tetragonal La₂Ir₃CuGe₄ (space group P4̄m2) by ML-r2SCAN meta-GGA -> ΔHf -0.75 eV per atom
tetragonal CaBaSi₄O₁₀ (space group P4/ncc), Ca and Ba on each other's sites, charge: 0 by ML-r2SCAN meta-GGA -> formation energy of a close antisite pair 0.83 eV
melt-quenched amorphous SnO₂–ZnO–Al₂O₃ (79 mol% SnO₂, 18.5 mol% ZnO, 2.6 mol% Al₂O₃) by ML-r2SCAN+rVV10 (remark: a learned potential made the glass) -> elastic modulus (E) 126 GPa
ZrCr2 on AlGaN2(0001) by ML-r2SCAN meta-GGA -> interface energy -0.48 J/m²